Learned estimates of DFT results for known or invented materials.

When interstitial H in RbLiMoO4 (Cc) is calculated with ML-HSE06 (remark: further charges may be stable), the E(0/-) - E_VBM is 5.15 eV.

We ran ML-r2SCAN with HSE06 band edges on S on Ge's site in Bi2GeS4 (R-3m) (remark: further charges may be stable) and found that its E(0/-) - E_VBM is 0.71 eV.

When Cs vacancy in CsNaLiAlO3 (Ama2) is calculated with ML-DD-RSH-CAM (remark: further charges may be stable), the E(0/-) - E_VBM is 2.18 eV.

We ran ML-HSE06 on Ti(Nb) in CaNbSbO₆ (P3̄1c, no. 163) (remark: further charges may be stable) and found that its E(0/-) - E_VBM is 1.20 eV.

We ran ML-r2SCAN with HSE06 band edges on As(P) in BaCuSi₂P₃ (P2₁/m, no. 11) (remark: further charges may be stable) and found that its E(0/-) - E_VBM is 1.45 eV.

When C on Bi's site in Sm3Au3Bi4 (I-43d) is calculated with ML-r2SCAN+rVV10 with HSE06 band edges (remark: further charges may be stable; 4f levels left out), the E(0/-) - E_VBM is 0.20 eV.

When C(S) in NaErS₂ (R3̄m, no. 166) is calculated with ML-r2SCAN with HSE06 band edges (remark: further charges may be stable; 4f levels left out), the E(0/-) - E_VBM is 1.68 eV.

We ran ML-r2SCAN with HSE06 band edges on Cl(O) in Sr₂PO₃N (Pnma, no. 62) (remark: further charges may be stable) and found that its E(0/-) - E_VBM is 3.22 eV.

We ran ML-HSE06 on N(Te) in HfGeTe₄ (Cmc2₁, no. 36) (remark: further charges may be stable) and found that its E(0/-) - E_VBM is 0.04 eV.

When Al(As) in HfZnAsN (P4/nmm, no. 129) is calculated with ML-HSE06 (remark: further charges may be stable), the E(0/-) - E_VBM is 0.43 eV.

When Mg(Dy) in cubic Dy₂O₃ is calculated with ML-HSE06 (remark: further charges may be stable; 4f levels left out), the E(0/-) - E_VBM is 0.90 eV.

We ran ML-r2SCAN with HSE06 band edges on N on O's site in BaBi2B4O10 (P21/c) (remark: further charges may be stable) and found that its E(0/-) - E_VBM is 1.81 eV.

We ran ML-r2SCAN+rVV10 with HSE06 band edges on Ni on Cu's site in CuCoSiS4 (P21/c) (remark: further charges may be stable) and found that its E(0/-) - E_VBM is 1.62 eV.

We ran ML-r2SCAN with HSE06 band edges on Fe on Si's site in Fe2Si2O7 (P21/c) (remark: further charges may be stable) and found that its E(0/-) - E_VBM is 1.86 eV.

We ran ML-r2SCAN+rVV10 with HSE06 band edges on V(Rb) in YRbTe₂ (P3m1, no. 156) (remark: further charges may be stable) and found that its E(0/-) - E_VBM is 0.10 eV.

We ran ML-HSE06 on V(Sn) in ZrSn₃O₈ (Immm, no. 71) (remark: further charges may be stable) and found that its E(0/-) - E_VBM is 1.78 eV.